Values estimated by a neural network for known or invented materials.

ML-HSE run on RuBrCl₂ [Cmcm, no. 63] finished: predicted band gap = 0.87 eV
ML-HSE run on Cs₂La₂In₂O₇ [P3̄1m, no. 162] finished: predicted band gap = 3.87 eV
ML-HSE run on Al2TeO5 [P21/c] finished: predicted band gap = 4.59 eV
ML-HSE run on FePaPO₅ [P1̄, no. 2] finished: predicted band gap = 2.43 eV
ML-HSE run on K₂In₃I₂Cl₁₁ [I4/mcm, no. 140] finished: predicted band gap = 3.00 eV
ML-HSE run on AsCuRhSe4 [Imma] finished: predicted band gap = 0.00 eV
ML-HSE run on Tl₂Mg₂(SeO₄)₃ [P2₁3, no. 198] finished: predicted band gap = 5.51 eV
ML-HSE run on Cd₅Bi₂OS [P4/mmm, no. 123] finished: predicted band gap = 0.00 eV
ML-HSE run on NaLi2F3 [R-3] finished: predicted band gap = 9.81 eV
ML-HSE run on AuO [C2/m, no. 12] finished: predicted band gap = 0.13 eV
ML-HSE run on TlCa4PaO8 [Cmmm] finished: predicted band gap = 3.57 eV
ML-HSEsol run on KLaO₂ [C2/c, no. 15] finished: predicted band gap = 5.03 eV
ML-HSE run on ScAsSb [Pnma, no. 62] finished: predicted band gap = 0.00 eV
an ML model of an optimally tuned hybrid with spin-orbit coupling run on AcAlTeS₂ [P4₂/nmc, no. 137] finished: predicted band gap = 2.66 eV
ML-HSE run on CsKMgBr₂Cl₂ [Pmc2₁, no. 26] finished: predicted band gap = 5.45 eV
ML-PBE0 run on Ra₆Be₅Nb₄CuO₂₂ [R3m, no. 160] finished: predicted band gap = 3.90 eV
ML-HSE run on AgHf2(VO4)3 [R-3c] finished: predicted band gap = 3.93 eV
ML-HSE06 with spin-orbit coupling run on Bi₄Te₃O₃ [R3̄m, no. 166] finished: predicted band gap = 0.22 eV
ML-HSE run on LaTa₂MnTe₈ [R3̄m, no. 166] finished: predicted band gap = 0.00 eV
ML-HSE run on La₆SbAs₂Se₃ [C2/m, no. 12] finished: predicted band gap = 0.00 eV
ML-HSE run on Cs₂PtC₁₈H₁₈Br₆ [P3̄m1, no. 164] finished: predicted band gap = 1.08 eV
ML-DD-r²SCANH with spin-orbit coupling run on GaPO₄ [P3₂21, no. 154] finished: predicted band gap = 9.28 eV
ML-HSE run on Cd₁₂Sb₃Te₂I₁₁ [P4/nmm, no. 129] finished: predicted band gap = 1.33 eV
ML-HSE run on ErOBr [R3̄m, no. 166] (remark: 4f levels left out) finished: predicted band gap = 5.02 eV